{"compound": "W(110) on ZrSiO4(101) (zircon structure)", "method": "ML-r2SCAN+rVV10 with HSE06 band edges", "electron barrier [eV]": 2.25}